Estimates, from a fitted model

# ML-estimated bandgap [eV]; ML-estimated melting point [K]; ML-estimated volume per atom V₀ [Å^3]; ML-estimated enthalpy of formation [eV atom⁻¹]
Ga4CuNiC4 | 1.4 1119 13.20 0.19
Ba0.8Sr0.2Ge2As2 | 0.80 1213 26.2 -0.57
CaZn2Sb1.95C0.05 | 0.28 1190 25.4 -0.50
K0.9Rb0.1SbS2 | 1.9 793 28.8 -0.80
K3Ta3(GaS6)2 | 2.2 1113 24.7 -1.19
CsFe5Cu4PtO14 | 1.2 1431 11.71 -1.34
Cu2TeMoO7 | 2.6 1096 13.40 -1.33